Surrogate-model predictions

ZrSiO4 (I41/amd), interstitial H next to interstitial vanadium (V, which isn't a vacancy) by ML-predicted HSE06 -> pairing energy for (H_i–vanadium_i)^4+ from H_i^1+ + vanadium_i^3+ (energy cost of separating the pair) -0.85 eV
m-zirconium dioxide, Si-H pair (Si_Zr–H_i) by ML-predicted HSE06 -> pairing energy for (Si_Zr–H_i)^1- from Si_Zr^0 + H_i^1- (energy cost of separating the pair) 1.48 eV
α-quartz germania (P3_121, trigonal), interstitial B diffusion, neutral charge state by ML-r2SCAN -> migration barrier 2.02 eV
GaAs (gallium arsenide), interstitial Mn diffusion, 3+ charge state by surrogate r2SCAN -> migration barrier 0.9 eV
Si (silicon), Sb-Zn pair (SbSi–ZnSi) by surrogate HSE06 -> pairing energy for (Sb_Si–Zn_Si)^1- from Sb_Si^1+ + Zn_Si^2- (energy cost of separating the pair) 1.2 eV
BAs (F-43m), Be migration by the interstitial mechanism, zinc-blende, charge +2 by estimated r2SCAN -> migration barrier 1.14 eV
AlN (aluminum nitride), Mg-Al pair (Mg_Al–Al_i) by ML-estimated HSE06 -> pairing energy for (Mg_Al–Al_i)^2+ from Mg_Al^1- + Al_i^3+ (energy cost of separating the pair) 2.82 eV
cubic scandia, Si-Y pair (SiO–YSc) by estimated HSE06 -> pairing energy for (Si_O–Y_Sc)^6+ from Si_O^6+ + Y_Sc^0 (energy cost of separating the pair) 0.2 eV